monoclinic CaO$_{9}$Zr$_{4}$ in C2/m; ML-r2SCAN meta-GGA; enthalpy of formation: -3.62 eV per atom
triclinic FeO$_{6}$Sc$_{3}$ in P-1; ML-r2SCAN meta-GGA; effective mass of electrons: 24.4 m_e
P-3m1 Sc$_{2}$C (01-11)/Fd-3m C (110) stack; ML-r2SCAN+rVV10 (remark: this method failed a lab check); W$_{sep}$: 3.68 J/m²
amorphous Ga$_{0.44}$Se$_{0.4}$Sb$_{0.16}$; ML-HSE06 hybrid DFT (remark: a learned potential made the glass); estimated band gap excluding tail states: 1.96 eV